Values estimated by a neural network for materials that may not exist:

Calculations on the (111) surface of Hg2V2O7·2H2O [P-1] with ML-r2SCAN+rVV10 yield an ionization energy of 7.21 eV.